# Learned estimates of DFT results for materials that may not exist

Formula	Space group	Case	Method	Remark	Result
P2₁/c GeS₂(001) grown on Pmc2₁ ScAlN₂(100) [wurtzite (11-20)]	-	-	ML-r²SCAN+rVV10 with HSE06 band edges	-	ΔEv (GeS₂ relative to ScAlN₂) -0.92 eV
Pt₂Pd₃In₁₅Ba₅	P1	-	ML-r2SCAN	-	plasma frequency ωp 2.84 eV
ZrH/AlGaAs₂(001) interface	-	-	ML-r²SCAN with HSE06 band edges	this method failed a lab check	n-type Schottky barrier height 0.72 eV
MgNp₂P₆O₂₁	P2₁/c	-	ML-HSE06	-	predicted band gap Eg 3.03 eV
Nb₁₅UBa₁₁N₃O₄₇	P1	-	ML-r²SCANh	-	static dielectric constant 38.7
Sc₂PdTe₄	P2/m	-	ML-PBEsol	-	bulk resistivity at room temperature 61 uOhm cm
AuTi₃N	Pnnm	-	ML-r²SCAN+rVV10	-	bulk elastic modulus 189 GPa
CuRbFr₂F₆	Fm3̄m	-	ML-r2SCAN	-	r2SCAN electronic dielectric constant 2.65
In34AgSn24Ge	P3m1	-	ML-r2SCAN	-	plasma frequency ωp 2.64 eV
ZnNb₄Si	P4/mcc	(211) surface plane	ML-r2SCAN	-	work function 4.18 eV
melt-quenched amorphous SiTaYOxNy (Si:Ta:Y = 42:42:16, O:N = 67:33)	-	-	ML-r2SCAN	a learned potential made the glass	predicted gap with tail states 2.71 eV
InCo2Cu3Ni4	Immm	-	ML-r2SCAN	-	predicted band gap Eg 0.00 eV
two-layer Ta₂PtSe₆ slab	-	-	ML-r²SCAN+rVV10	this method failed a lab check	work of separation 0.343 J m-2
amorphous Al50Te50	-	-	ML-r²SCAN+rVV10	a learned potential made the glass	density (d) 4.41 g/cm^3
KAg2AlO3	Pnma	-	ML-r2SCAN	-	mh 2.23 m_e
PtPd₅Y₄	P1	-	ML-r2SCAN	-	bulk elastic modulus 106 GPa